Read every value below as a machine-learned estimate of what the stated method would give, not as a calculation or measurement. Some random noise has been added.

[estimated HSE06] The pair binding energy (energy cost of separating the pair) for neutral defects for the zirconium-fluorine pair ($\mathrm{Zr_{i}}$–$\mathrm{F_{i}}$) in zinc-blende silicon carbide is 3.07 eV.
Q: What is the estimated HSE06 pair binding energy (energy released on pairing) for neutral defects for the O vacancy paired with an As-on-O substitution in anatase TiO2 (I41/amd)? A: about 1.7 eV.
With estimated HSE06, the binding energy (positive if they attract) (between neutral defects) for a Ta interstitial next to a Bi-for-As substitution in CuAu-I ordered In₀.₅Ga₀.₅As (an ordered alloy) is 0.2 eV.
This section concerns the Co-O pair (Co_i–O_i) in fluorite ceria, whose pairing energy (neutral defects, energy cost of separating the pair) in estimated HSE06 is 1.7 eV.
For a system consisting of Te at the Sb position next to an interstitial Li atom in zincblende GaSb, the estimated HSE06 pairing energy (> 0 is attractive) for neutral pair from neutral constituents is about 0.3 eV.
In the estimated HSE06 description of the Bi-Ta pair (Bi$_{\mathrm{O}}$–Ta$_{\mathrm{i}}$) in GaInO$_{4}$Zn (P2/m, alloy in an ordered configuration), the binding energy E$_{b}$ (neutral pair from neutral constituents, positive if bound) is 1.34 eV.
The E_b for neutral defects (positive if bound) that estimated HSE06 assigns to Sr on the Si site neighboring H on the C site in 4H-CSi (P6_3mc) is about 3.0 eV.
Next is the product of the Zr adatom falling into a vacant Se site in monolayer molybdenum diselenide, where estimated HSE06 puts the defect-pair binding energy (all species neutral, positive for attraction) at about 3.2 eV.
Estimated HSE06 | a defect pair of fluorine at an interstitial site and aluminum on the scandium site in cubic Sc2O3 (No. 206) | Eb for neutral pair from neutral constituents (energy released on pairing) | 1.0 eV
Estimated HSE06 predicts the complex binding energy for neutral pair from neutral constituents (positive if bound) for a complex of a B-on-Si substitution and a Be-on-Zr substitution (B(Si)–Be(Zr)) in zircon-type ZrSiO4 to be 0.6 eV.
